Estimated by a model fitted to DFT

The Sc_Si-N_i pair in 4H-SiC (P63mc) was studied in ML-HSE06, where its binding energy at E_F = the valence band's top equals 1.35 eV.